Surrogate-model predictions

estimated HSE06 gives the S_O–Sr_Hf center in hafnium oxide (Pca2_1, no. 29) a binding energy of the complex (> 0 is attractive) for (S_O-Sr_Hf)^{••••} formed from S_O^{••••} + Sr_Hf^{×} of 3.24 eV.